Predictions of a model fitted to DFT for real and hypothetical materials:

| Compound | Method | Remark | Unrelaxed W_sep [J/m²] |
|---|---|---|---|
| Ni3Ta/amorphous zirconia, with 4.5 O/nm² at the interface | ML-r²SCAN | a learned potential made the glass | 3.39 |
| AuW/amorphous zirconia, with 7 O/nm² at the interface | ML-r²SCAN | a learned potential made the glass | 2.73 |